Estimates, from a fitted model

For each compound: ML-estimated band-gap energy [eV]; ML-estimated shear modulus [GPa]; ML-estimated maximum zone-centre phonon frequency [cm⁻¹]; ML-estimated θ_D [K]
Co0.1Mg0.9Br2 is 4.0 12.1 292 196
ScTl(PSe3)2 is 1.6 11.2 503 160
MnAl4B2O10 is 5.8 104 1164 815
Al0.22Cd0.95Sb0.05Te0.78 is 1.4 15.0 310 166
Na3Al0.3Ga0.7P2 is 1.7 17.8 404 326
Sr0.97Ba0.03Se is 3.9 29.1 149 257
Na2MnTe2 is 2.3 10.1 206 171
BrHg0.97Sn0.03 (I4/mmm, No. 139) is 2.5 7.5 210 107
Ru0.8Ir0.2As2 is 0.76 102 325 424
Cs2BaGe3Te8 is 1.1 7.7 258 125
NdZn3P3 is 0.50 44.3 331 352
K0.9Cs0.1SnAsS5 (Pbam, No. 55) is 2.1 11.4 423 207
CsDy0.75Ho0.25ZnS3 is 3.2 20.4 351 223
KTmHgSe3 is 2.4 17.0 220 166
Na2.7Ca3GaAg0.3P4 is 1.7 26.7 349 351
La4Fe(AlS5)2 is 1.8 27.1 453 284
Cs3Ag9Er6Tl2Te18 is 0.9 16.2 170 154
SrAg2SnS4 is 1.6 15.8 352 196
Tm1.9Sc0.1S3 is 2.6 34.9 350 280
Al3Co2N5 is 1.7 88 758 632
Gd0.9Y0.1PS4 is 3.2 19.3 576 264
SrTlBO3F2 is 3.3 33.1 1278 310
Cs2Co3Te4 is 0.9 11.4 252 144
Nd0.4Eu0.6Pd3O4 is 0.52 58 603 350
Cs0.9Ga0.92Si0.08Se2 is 2.5 8.7 392 143
ZnCr0.66W0.34O4 is 2.3 35.1 982 381
Na2FeSi2Se6 is 1.8 11.5 484 196
K0.921Sr0.998Tb0.001P1.08O4 is 7.6 32.8 1078 419
Rb3Tb2DyTe5.4S0.6 is 2.0 18.2 192 177
Ti(MnTe2)2 is 0.45 23.4 237 193
NaCo0.9Fe0.1O2 is 1.6 82 586 570
Ba3InO4Cl is 3.8 31.3 604 263